1. Al0.625Ga0.375As/In0.5Al0.25Ga0.25As0.25P0.75 on GaAs(001): ML-HSE06 with spin–orbit coupling (remark: this method failed a lab check) conduction band step from Al0.625Ga0.375As to In0.5Al0.25Ga0.25As0.25P0.75 -0.11 eV
2. melt-quenched amorphous silicon yttrium oxynitride (Si0.66Y0.34O1.264N0.377): ML-r²SCAN (remark: a learned potential made the glass) E_form -2.75 eV atom⁻¹
3. InCu3Ca4 (Pmm2): ML-r²SCAN predicted energy band gap 0.00 eV
4. SnRhCoMg (F-43m): ML-r²SCAN ΔH_f -0.32 eV atom⁻¹
5. C2/m Ga2O3(100) on Cmce LaOS(201): ML-r²SCAN+rVV10 with HSE06 band edges valence band step from LaOS to Ga2O3 -2.99 eV
6. Ba2CaB2O6 (C2/m), silicon incorporated on the boron sublattice: ML-r²SCAN with HSE06 band edges (remark: further charges may be stable) donor level (0/+) above E_v 3.60 eV
7. Al2CS (P-4m2), magnesium incorporated on the aluminum sublattice: ML-DD-RSH-CAM (remark: further charges may be stable) acceptor level (-/0) above E_v 1.06 eV
8. In0.625Al0.1875Ga0.1875As/Al0.25Ga0.75As0.5Sb0.5 interface, strained to GaSb (001): ML-HSE06 with spin–orbit coupling (remark: this method failed a lab check) conduction band step from In0.625Al0.1875Ga0.1875As to Al0.25Ga0.75As0.5Sb0.5 0.44 eV
9. ZrC(100)/1L-PtS2: ML-r²SCAN+rVV10 unrelaxed interfacial cleavage energy 0.84 J/m²
10. melt-quenched amorphous Zr0.49Al0.42Hf0.09O1.79: ML-r²SCAN+rVV10 (remark: a learned potential made the glass) elastic modulus 147 GPa
11. CsSrNpS3 (C2/c): ML-r²SCAN+rVV10 electron effective mass m* 0.50 m_0
12. TlSrNaTe2 (R-3m): ML-r²SCAN lattice contribution to the thermal conductivity at 300 K (directional average, single isotope per element, r2SCAN + BTE) 0.80 W m⁻¹ K⁻¹